Estimated by a model fitted to DFT

[surrogate HSE06] bulk 2H-WSe2, Ca on W's site next to Cl on Se's site (remark: shallow levels aren't counted): ε(+1/0) referenced to the valence band edge = 0.1 eV